Calculated results with some random noise added

When the As_Si-V_Si pair in diamond cubic Si is calculated with approximate HSE06, the binding energy (positive if they attract) (Fermi level at the valence band's top) is 0.62 eV.